Machine-learning estimates:

Compound; Method; Remark; Elastic modulus [GPa]
amorphous Ti91Y9 oxide; ML-r²SCAN+rVV10; a learned potential made the glass; 125